Values estimated by a neural network for possibly hypothetical materials.

ML-r2SCAN gives Zn2Ge2SbP3 in C2, monoclinic an average LTC at 300 K excluding isotope scattering, from r2SCAN Boltzmann transport calculations of 22.0 W/(m K).
ML-r2SCAN+rVV10 gives LiCuMo2N4 in R3m a ħω_p of 1.52 eV.
ML-r2SCAN predicts that BaRhRuO6 in P312 has a heat of formation of -1.48 eV/atom.
ML-r2SCAN+rVV10 with HSE06 band edges gives K(110) on MgF2(110) (rutile structure) a Schottky barrier to the conduction band of 1.26 eV.
ML-r2SCAN+rVV10 with HSE06 band edges gives RbNdO2 (0001) (R-3m) with a RbLuO2 (0001) (R-3m) overlayer, fit 2 (remark: 4f levels left out) a VBO (RbLuO2 − RbNdO2) of 0.04 eV.
ML-r2SCAN+rVV10 predicts that LuGdRbKO4 in Pmma, orthorhombic has a K0 of 95 GPa.
ML-r2SCAN+rVV10 gives a neutral selenium vacancy in AmTlSe2 in R-3m, rhombohedral (Se-rich growth conditions) an E_form of 2.62 eV.
ML-r2SCAN+rVV10 with HSE06 band edges gives a film of Ag (100) (Fm-3m) on Si2N2O (100) (Cmc21) (remark: this method failed a lab check) a Schottky barrier to the conduction band of 3.96 eV.
ML-r2SCAN with hybrid band edges gives a single-layer WS2 channel with an amorphous PrYO3 dielectric (remark: a learned potential made the glass; this method failed a lab check; 4f levels left out) a conduction band discontinuity (PrYO3 relative to WS2) of 3.25 eV.
ML-r2SCAN gives amorphous Nb59Fe26Ta15 oxide (remark: a learned potential made the glass) a low-frequency dielectric constant of 21.2.
ML-HSE06 predicts that CuYOTe in P41, tetragonal has an electronic part of the relative permittivity (εel) of 7.39.
ML-HSE06 gives InNiCsF6 in Imma, orthorhombic an estimated Eg of 4.79 eV.
ML-r2SCAN+rVV10 with HSE06 band edges gives R-3c PrAlO3(0001) on C2/m GaTe(20-1) (remark: 4f levels left out) a VBO (PrAlO3 − GaTe) of -2.44 eV.
ML-r2SCAN+rVV10 predicts that amorphous Al35Zn29Ga25Mg11 oxide (remark: a learned potential made the glass) has a ΔE_form of -2.43 eV/atom.
ML-r2SCAN predicts that the (210) face of Bi8PbGa6Al in F-43m, cubic has an E_surf of 0.41 J/m^2.
ML-r2SCAN gives the (100) face of Mg3Er in Pmmn, orthorhombic a work function of 3.72 eV.
ML-HSE06 gives zirconium at the terbium position in TbSF in P4/nmm, tetragonal (remark: further charges may be stable; 4f levels left out) a (+/0) defect level above the top of the valence band of 2.03 eV.
ML-r2SCAN+rVV10 predicts that bilayer CoNiS4 (remark: this method failed a lab check) has a work of separation W_sep of 0.791 J/m^2.
ML-r2SCAN predicts that amorphous Y70Nb17Fe13 (at.%) (remark: a learned potential made the glass; the modulus is about 15% above a fully relaxed glass's) has a Young's modulus E of 42.1 GPa.
ML-r2SCAN+U+rVV10 predicts that CoK3Br5 in Pnma, orthorhombic has a heat of formation of -1.55 eV/atom.
ML-r2SCAN+rVV10 predicts that Zr2Ni (211) (I4/mcm) on top of ScB12 (110) (Fm-3m) (remark: this method failed a lab check) has a W_sep of 5.01 J/m^2.
ML-r2SCAN+rVV10 gives the (210) face of Ag2VLi in Fm-3m, cubic a work function of 3.75 eV.
ML-r2SCAN predicts that the (112) face of TaK2SbO6 in P4/mmm, tetragonal has an ionization potential (IP) of 6.11 eV.
ML-r2SCAN and r2SCAN+rVV10 gives Tl2Mo3S3O4 in P21 an electronic part of the relative permittivity (εel) of 8.5.
an ML model of the study of adsorption in HSE06 (starting from r2SCAN's structures) gives the (10-11) surface of Zr5SiBi3 in P63/mcm an Ead of Cl using HSE06 of -2.59 eV.
ML-r2SCAN predicts that the (100) face of V3Te4 in C2/m, monoclinic has an E_surf of 0.56 J/m^2.
ML-r2SCAN+rVV10 predicts that Li2Se in Fm-3m, cubic (for T = 300 K) has a monoisotopic lattice thermal conductivity of 13.4 W/(m K).
ML-r2SCAN with HSE06 band edges gives a Nb3Ga/H-terminated diamond (110) stack (remark: this method failed a lab check) a Schottky barrier to the conduction band of 4.91 eV.
ML-r2SCAN gives the (20-1) face of IrY3Ge3 in C2/m, monoclinic a work function of 2.81 eV.
ML-r2SCAN predicts that a HfNi2Si2/Si (110) stack has an interface energy E_int of 1.26 J/m^2.
ML-HSE06 predicts that the (010) face of Mo2YRbO8 in P2/c, monoclinic (from the bulk band edges) has an ionization potential (IP) of 7.29 eV.
ML-HSE06+SOC gives the interface of GaAs with InAlAs (In fraction 0.6875) (substrate: GaAs(001)) (remark: this method failed a lab check) a VBO (GaAs − In0.6875Al0.3125As) of -0.08 eV.